Surrogate-model predictions

Within ML-predicted r²SCAN+rVV10, the cubic NbO(110)/cubic InAs(110) interface (remark: this method failed a lab check: work of separation) is found to have a separation work of 2.04 J/m². the cubic ZrN(100)/cubic Ge(100) interface was studied in ML-predicted r²SCAN+rVV10 (remark: this method failed a lab check: work of separation), where its separation work equals 1.68 J/m². the cubic SrPd2(111)/trigonal SrZn2P2(0001) interface was studied in ML-predicted r²SCAN+rVV10 (remark: this method failed a lab check: work of separation), where its separation work equals 1.55 J/m². Within ML-predicted r²SCAN+rVV10, the cubic Cu3TaS4(100)/tetragonal PtS(101) interface is found to have a separation work of 0.61 J/m². Cmce KO(111) on P-3m1 CaMg2Sb2(0001) was studied in ML-predicted r²SCAN+rVV10, where its separation work equals 1 J/m². the tetragonal MoSi2(001)/cubic Al(111) interface was studied in ML-predicted r²SCAN+rVV10, where its separation work equals 2.28 J/m². Within ML-predicted r²SCAN+rVV10, R-3m Sb(0001) on Pnma Sn2S3(101) (remark: this method failed a lab check: work of separation) is found to have a separation work of 0.24 J/m². the orthorhombic KAuO2(001)/rhombohedral RbTmO2(0001) interface was studied in ML-predicted r²SCAN+rVV10, where its separation work equals 0.71 J/m². the cubic InSb(100)/hexagonal LiO(10-12) interface was studied in ML-predicted r²SCAN+rVV10, where its separation work equals 1.33 J/m². Within ML-predicted r²SCAN+rVV10, the cubic FeNi3(100)/orthorhombic Ca2Sn(100) interface (remark: this method failed a lab check: work of separation) is found to have a separation work of 1.9 J/m². the cubic LiF(100)/orthorhombic RbO(001) interface was studied in ML-predicted r²SCAN+rVV10, where its separation work equals 0.19 J/m². the cubic ZrIr3(111)/cubic SrTe(100) interface was studied in ML-predicted r²SCAN+rVV10 (remark: this method failed a lab check: work of separation), where its separation work equals 1.47 J/m². Within ML-predicted r²SCAN+rVV10, the hexagonal Pt2B(0001)/trigonal PtSe2(0001) interface is found to have a separation work of 1.09 J/m². the cubic DyH2(111)/orthorhombic ScGe(111) interface was studied in ML-predicted r²SCAN+rVV10, where its separation work equals 1.5 J/m². Within ML-predicted r²SCAN+rVV10, the trigonal ZrTe2(0001)/tetragonal Ba2HfS4(110) interface (remark: this method failed a lab check: work of separation) is found to have a separation work of 0.22 J/m². Within ML-predicted r²SCAN+rVV10, P-6m2 WN(0001) on R3m CsGeI3(11-20) (remark: this method failed a lab check: work of separation) is found to have a separation work of 1.36 J/m². the cubic PtIn2(110)/orthorhombic ZrSi(001) interface was studied in ML-predicted r²SCAN+rVV10, where its separation work equals 2.18 J/m². Within ML-predicted r²SCAN+rVV10, the orthorhombic CrB(010)/tetragonal V3B2(100) interface is found to have a separation work of 6.46 J/m². the orthorhombic TiB(001)/TiSi2(001) (Cmcm) interface was studied in ML-predicted r²SCAN+rVV10, where its separation work equals 3.63 J/m². the hexagonal La(0001)/tetragonal TiAl(101) interface was studied in ML-predicted r²SCAN+rVV10, where its separation work equals 2.4 J/m². K(110) deposited on β-gallia-structured Al2O3(100) was studied in ML-predicted r²SCAN+rVV10 (remark: this method failed a lab check: a work of adhesion's change between two substrates), where its ideal work of separation (W_sep) equals 0.42 J/m². the cubic Li(110)/orthorhombic TiSi(210) interface was studied in ML-predicted r²SCAN+rVV10, where its separation work equals 1.79 J/m². Within ML-predicted r²SCAN+rVV10, the hexagonal Ti5Si3(0001)/trigonal CaMg2As2(0001) interface (remark: this method failed a lab check: work of separation) is found to have a separation work of 2.23 J/m². Nb(110) deposited on ReB2(11−20) was studied in ML-predicted r²SCAN+rVV10 (remark: this method has passed no lab check, and failed one on pairs that react), where its ideal work of separation (W_sep) equals 5.31 J/m².